Neural-network predictions for possibly hypothetical materials (not simulated directly).

With ML-r2SCAN, we obtain for an amorphous SiO2/HfO2 gate stack with 75% Ge–25% Ce oxide dipole layer (remark: a learned potential made the glass; this method failed a lab check; the HfO2 is largely crystalline) a ΔVth of -0.296 V.
Calculations on amorphous SiO2/HfO2 with an oxide layer of 75% Ga and 25% Gd with ML-r2SCAN (remark: a learned potential made the glass; this method failed a lab check; the HfO2 is largely crystalline) yield a ΔVth of -0.056 V.
With ML-r2SCAN, we obtain for an amorphous SiO2/HfO2 gate stack with 50% Pb–50% Pm oxide dipole layer (remark: a learned potential made the glass; this method failed a lab check; the HfO2 is largely crystalline) a ΔVth of -0.764 V.
Calculations on an amorphous SiO2/HfO2 gate stack with 75% Ge–25% Rb oxide dipole layer with ML-r2SCAN (remark: a learned potential made the glass; this method failed a lab check; the HfO2 is largely crystalline) yield a ΔVth of -0.700 V.
Calculations on an amorphous SiO2/HfO2 gate stack with 75% Cs–25% Tb oxide dipole layer with ML-r2SCAN (remark: a learned potential made the glass; this method failed a lab check; the HfO2 is largely crystalline) yield a ΔVth of -1.762 V.
With ML-r2SCAN, we obtain for amorphous SiO2/HfO2 with a dipole layer of Rh oxide (remark: a learned potential made the glass; this method failed a lab check; the HfO2 is largely crystalline) a ΔVth of -0.359 V.
Calculations on an amorphous SiO2/HfO2 gate stack with 75% Sr–25% Nb oxide dipole layer with ML-r2SCAN (remark: a learned potential made the glass; this method failed a lab check; the HfO2 is largely crystalline) yield a ΔVth of -0.963 V.
With ML-r2SCAN, we obtain for amorphous SiO2/HfO2 with an oxide layer of 75% Mo and 25% Sc (remark: a learned potential made the glass; this method failed a lab check; the HfO2 is largely crystalline) a ΔVth of -0.197 V.
With ML-r2SCAN, we obtain for an amorphous SiO2/HfO2 gate stack with 75% Gd–25% Lu oxide dipole layer (remark: a learned potential made the glass; this method failed a lab check; the HfO2 is largely crystalline) a ΔVth of -0.395 V.
With ML-r2SCAN, we obtain for a-SiO2/a-HfO2 (oxide layer: 50% Dy + 50% Ce, 10.9×10¹⁴ cations/cm²) (remark: a learned potential made the glass; this method failed a lab check; the HfO2 is largely crystalline) a ΔVth of -0.445 V.
With ML-r2SCAN, we obtain for an amorphous SiO2/HfO2 gate stack with 75% Ho–25% Tm oxide dipole layer (remark: a learned potential made the glass; this method failed a lab check; the HfO2 is largely crystalline) a ΔVth of -0.317 V.
With ML-r2SCAN, we obtain for an amorphous SiO2/HfO2 gate stack with 75% U–25% Ta oxide dipole layer (remark: a learned potential made the glass; this method failed a lab check; the HfO2 is largely crystalline) a ΔVth of -0.260 V.
With ML-r2SCAN, we obtain for an amorphous SiO2/HfO2 gate stack with 75% B–25% Ge oxide dipole layer (remark: a learned potential made the glass; this method failed a lab check; the HfO2 is largely crystalline) a ΔVth of -0.151 V.
Calculations on an amorphous SiO2/HfO2 gate stack with 75% Be–25% Tc oxide dipole layer with ML-r2SCAN (remark: a learned potential made the glass; this method failed a lab check; the HfO2 is largely crystalline) yield a ΔVth of -0.003 V.
Calculations on an amorphous SiO2/HfO2 gate stack with 50% Ce–50% Ho oxide dipole layer with ML-r2SCAN (remark: a learned potential made the glass; this method failed a lab check; the HfO2 is largely crystalline) yield a ΔVth of -0.425 V.
Calculations on an amorphous SiO2/HfO2 gate stack with 75% Dy–25% Ge oxide dipole layer with ML-r2SCAN (remark: a learned potential made the glass; this method failed a lab check; the HfO2 is largely crystalline) yield a ΔVth of -0.312 V.
With ML-r2SCAN, we obtain for an amorphous SiO2/HfO2 gate stack with 75% Lu–25% W oxide dipole layer (remark: a learned potential made the glass; this method failed a lab check; the HfO2 is largely crystalline) a ΔVth of -0.121 V.
With ML-r2SCAN, we obtain for amorphous SiO2/HfO2 with an oxide layer of 50% Be and 50% V (remark: a learned potential made the glass; this method failed a lab check; the HfO2 is largely crystalline) a ΔVth of -0.007 V.
Calculations on an amorphous SiO2/HfO2 gate stack with 75% Cs–25% Ga oxide dipole layer with ML-r2SCAN (remark: a learned potential made the glass; this method failed a lab check; the HfO2 is largely crystalline) yield a ΔVth of -1.750 V.
Calculations on an amorphous SiO2/HfO2 gate stack with 75% Na–25% Sc oxide dipole layer with ML-r2SCAN (remark: a learned potential made the glass; this method failed a lab check; the HfO2 is largely crystalline) yield a ΔVth of -1.308 V.
Calculations on an amorphous SiO2/HfO2 gate stack with 50% Ba–50% U oxide dipole layer with ML-r2SCAN (remark: a learned potential made the glass; this method failed a lab check; the HfO2 is largely crystalline) yield a ΔVth of -0.599 V.
With ML-r2SCAN, we obtain for amorphous SiO2/HfO2 with an oxide layer of 75% C and 25% Ge (remark: a learned potential made the glass; this method failed a lab check; the HfO2 is largely crystalline) a ΔVth of -0.465 V.
With ML-r2SCAN, we obtain for an amorphous SiO2/HfO2 gate stack with 75% Tb–25% B oxide dipole layer (remark: a learned potential made the glass; this method failed a lab check; the HfO2 is largely crystalline) a ΔVth of -0.330 V.
Calculations on an amorphous SiO2/HfO2 gate stack with 50% Sr–50% Tc oxide dipole layer with ML-r2SCAN (remark: a learned potential made the glass; this method failed a lab check; the HfO2 is largely crystalline) yield a ΔVth of -0.732 V.